Surrogate-model predictions

We ran surrogate r2SCAN on Cr migration by the interstitial mechanism in HfZrO4 [Pc] (ordered ferroelectric, charge +2) and found that its migration barrier is 2.3 eV. When vacancy-mediated arsenic diffusion on the oxygen sublattice in Y2O3 [Ia-3, no. 206] (bixbyite, q = +1) is calculated with ML-estimated r2SCAN, the migration barrier is 2.21 eV.